non-crystalline Zr₀.₈₃Hf₀.₁₇O₁.₃₅₇N₀.₄₂₉ was studied in ML-r2SCAN+rVV10 (remark: a learned potential made the glass), where its formation energy equals -3.16 eV/atom.